Surrogate-model predictions

tetragonal PtS(100) on a rhombohedral RbHoSe2(0001) substrate by ML-estimated r2SCAN+rVV10 → W_sep 0.76 J m-2
Heusler Co2FeGa(100) on an antifluorite Rh2P(111) substrate by ML-estimated r2SCAN+rVV10 → W_sep 3.49 J m-2
rutile-structured RuO2(101)/Re(0001) interface by ML-estimated r2SCAN+rVV10 (remark: this method has passed no lab check, and failed one on pairs that react) → W_sep 3.48 J m-2
AuCu3-type TmIn3(110) on a trigonal MgCl2(0001) substrate by ML-estimated r2SCAN+rVV10 (remark: this method failed a lab check: work of separation) → W_sep 0.29 J m-2
tetragonal TaO2(110) on an A-type Nd2O3(01-11) substrate by ML-estimated r2SCAN+rVV10 (remark: this method failed a lab check: work of separation) → W_sep 1.95 J m-2
Fm-3m RbF(100) on Pmn21 Te2SO7(010) by ML-estimated r2SCAN+rVV10 → W_sep 0.13 J m-2
bcc K(110) on a B2 HoRh(110) substrate by ML-estimated r2SCAN+rVV10 → W_sep 0.82 J m-2
cubic ZnGa2O4(111) on a hexagonal Al5C3N(0001) substrate by ML-estimated r2SCAN+rVV10 → W_sep 2.05 J m-2
I41/amd TiO2(112) on Cmc21 Bi2GeO5(100) by ML-estimated r2SCAN+rVV10 → W_sep 1.34 J m-2
cubic YMg(100) on a tetragonal Cr5B3(101) substrate by ML-estimated r2SCAN+rVV10 → W_sep 3.62 J m-2
cubic ZrRh3(111) on a L21 Co2FeAl(100) substrate by ML-estimated r2SCAN+rVV10 → W_sep 4.23 J m-2
AuCu3-type TmIn3(111) on a body-centered tetragonal In(101) substrate by ML-estimated r2SCAN+rVV10 → W_sep 1.4 J m-2